DyAgO₂ (dysprosium silver oxide) (P4̄2₁m) by ML-HSE06 => ε_∞ 4.5
Y(0001) on top of thortveitite-structured Y₂Si₂O₇(111) by ML-r²SCAN+rVV10 (remark: this method failed a lab check) => reversible work per unit area to separate the interface into two free surfaces 1.6 J/m²
lead (Pb) (R3̄m), dilute Ag impurity by ML-r²SCAN+rVV10 => impurity solution energy relative to its pure element 0.7 eV
amorphous HfGeBOx (Hf:Ge:B = 66:19:15) by ML-r²SCAN with HSE06's shift (remark: a learned potential made the glass; this method failed a lab check) => estimated Tauc bandgap E_g 5.4 eV
KFe₃(WO₄)₂(OH)₆ (R3̄m) by ML-r²SCAN+U (remark: without LO-TO splitting) => top zone-centre optical mode 3703 cm⁻¹
Li in an hcp Co matrix (T = 500 K) by ML-r2SCAN => free energy of solute segregation to grain boundaries -0.2 eV
V (R-3m), dilute P solute by ML-r²SCAN+rVV10 => impurity solution energy relative to its pure element -2.0 eV
Ga₅Sb₃Se₃ (Pmm2), neutral Se-site vacancy (V(Se)), in the selenium-rich limit by ML-r2SCAN => defect formation energy 2.2 eV
Bi2ScAlO6 (P21/c) by ML-r2SCAN (remark: without LO-TO splitting) => top zone-centre optical mode 657 cm⁻¹
Si₃N (P4̄m2), N–Si antisite pair, charge: 0 by ML-r2SCAN => defect formation energy E_form of a closely spaced antisite pair 1.9 eV
NiSbO2 (P1) by ML-r²SCAN+U => average electron effective mass 1.1 m0
C₂₆H₈F₂N₄S₄ (P1̄) by ML-r²SCAN+rVV10 => effective mass of a hole (m*_h) 2.7 m0